Estimates from a network trained on simulations for known or invented materials.

Crystal  Space group  Method  Bare conduction-electron plasma energy E_p [eV]
SrNiCuCa  R3m  ML-r²SCAN  4.05
Sc6CdBi5  Cmmm  ML-r²SCAN  2.83